Surrogate-model predictions

HfZrO4 (Pc), complex of P in place of one O atom and a vacancy on the Hf site, an ordered alloy by ML-predicted HSE06 → binding energy for E_F pinned at mid-gap 3.6 eV
diamond, Be_C-Na_i pair by estimated HSE06 → binding energy (Fermi level at the conduction band's bottom) 3.11 eV
4H-SiC (P63mc), Al_C-B_C complex by surrogate HSE06 (remark: shallow levels aren't counted) → ε(-1/-2) above the valence band maximum 2.27 eV
zinc-blende SiGe (F-43m), nearest-neighbour pair of Pd occupying one Si site and H at an interstitial site, an ordered alloy by ML-predicted HSE06 (remark: shallow levels aren't counted) → 0/-1 thermodynamic level below the CBM 0.5 eV
Si, pair made of interstitial vanadium and substitutional Pt by ML-predicted HSE06 hybrid DFT → pairing energy (neutral pair from neutral constituents, isolated defects minus complex) 1.6 eV
cuprite Cu2O, single Sb atom replacing Cu directly beside Si substituting for Cu by ML-estimated HSE06 → binding energy (positive if they attract) (Sb_Cu(+1) + Si_Cu(+1) → Sb_Cu–Si_Cu(+2)) -0.23 eV
cubic Y2O3 (Ia-3), one In atom in place of a host Y atom paired with one Hf atom in place of a host Y atom at nearest-neighbour distance by ML-predicted HSE06 (remark: shallow levels aren't counted) → +1/-1 level below the conduction band minimum 0.67 eV
zinc-blende ZnSe, nearest-neighbour pair of substitutional F on the Se site and substitutional Sn on the Zn site by estimated HSE06 (remark: shallow levels aren't counted) → position of the +1/-1 level above the VBM 2.17 eV
NiSi (Pnma), substitutional Ge on the Si sublattice diffusing with a Si vacancy, orthorhombic by estimated r2SCAN → migration barrier 1.61 eV
hafnon, HfSiO4, complex of C at an interstitial site and Ta on the Hf sublattice at nearest-neighbour separation by estimated HSE06 → association energy for Ta_Hf(-1) + C_i(-2) → Ta_Hf–C_i(-3) 0.8 eV
wurtzite AlN, Fe_Al-Ti_Al pair by estimated HSE06 → binding energy (positive if they attract) (Fe_Al(-1) + Ti_Al(-1) → Fe_Al–Ti_Al(-2)) -0.17 eV
ZB InP, Be on In's site next to Cl on P's site by ML-predicted HSE06 (remark: shallow levels aren't counted) → 0/-1 level, VBM-referenced 1.35 eV
Ge (Fd-3m), Au in interstitial configuration in charge state -1, diamond-cubic by ML-predicted r2SCAN → hopping barrier for long-range diffusion 0.53 eV
α-Al2O3, nearest-neighbor pair of Sn in place of one Al atom and a Na_Al substitution by ML-predicted HSE06 → binding energy with the Fermi level at mid-gap 1.12 eV
NiSi2, Ba on the Ni site paired with a Ni vacancy, fluorite-type by surrogate r2SCAN → migration barrier 3.19 eV
monoclinic HfO2 (P21/c), Mn atom occupying a Hf site beside C at an O site by estimated HSE06 → pair binding energy at total charge +1 3.25 eV